formula  symmetry  functional  remark  result
two-layer VAgP$_2$Se$_6$  -  ML-r2SCAN+rVV10  this method failed a lab check  energy per unit area required to separate the layers 0.263 J m-2
C4H14Ta2O6P2Zn2  P21/c  ML-r2SCAN+rVV10  -  electron effective mass 6.2 mₑ
Pb-doped Ag at 600 K  -  ML-r²SCAN  -  ΔG$_{seg}$ (bulk → GB) -0.30 eV
Hf$_2$Zn$_4$Co$_{23}$Si$_2$B$_6$  Fm$\bar{3}$m, no. 225  ML-r²SCAN  -  formation energy from the elements -0.21 eV/atom